Estimated by a model fitted to DFT

cubic BAs, substitutional W on the B sublattice beside Cd substituting for B / surrogate HSE06 (remark: shallow levels aren't counted) / E(0/-1) − E_VBM 1.7 eV
β-Si3N4, In_Si-In_Si pair / ML-HSE06 (remark: shallow levels aren't counted) / 0/-1 ionization level above the VBM 0.68 eV
rhombohedral LaAlO3, complex of the Ag_Al substitutional defect and C substituting for O at nearest-neighbour separation / estimated HSE06 (remark: shallow levels aren't counted) / transition level above valence band (-3/-4) 3.99 eV
monoclinic HfO2, F_i-N_i pair / ML-HSE06 (remark: shallow levels aren't counted) / transition level above valence band (0/-2) 2.96 eV
α-quartz GeO2 (P3121), Be on Ge's site next to N on O's site / estimated HSE06 (remark: shallow levels aren't counted) / transition level above valence band (0/-1) 3.34 eV
A-La2O3, complex of a Cl_O substitution and Cl on the O site / surrogate HSE06 (remark: shallow levels aren't counted) / transition level above valence band (0/-1) 5.16 eV
zinc-blende GaAs, P_Ga-Cr_i complex / surrogate HSE06 (remark: shallow levels aren't counted) / transition level above valence band (+1/0) 0.95 eV
wurtzite GaN (P63mc), Y on Ga's site next to interstitial Ni / estimated HSE06 (remark: shallow levels aren't counted) / +1/0 level, VBM-referenced 1.87 eV
2H-MoS2 (P63/mmc), complex of Ni on the Mo site and Sr on the Mo site / estimated HSE06 (remark: shallow levels aren't counted) / transition level above valence band (-2/-3) 1.32 eV
wurtzite AlN, N interstitial beside Cl replacing a N atom / ML-HSE06 (remark: shallow levels aren't counted) / transition level above valence band (+3/+2) 0.51 eV
sinoite (Si2N2O), Sb_Si substitutional defect next to a single O vacancy / estimated HSE06 (remark: shallow levels aren't counted) / transition level above valence band (-1/-2) 5.76 eV
wurtzite ZnO, fluorine substituting for oxygen paired with a nickel atom at an interstitial site / ML-HSE06 (remark: shallow levels aren't counted) / ε(+3/+2) referenced to the valence band edge 0.32 eV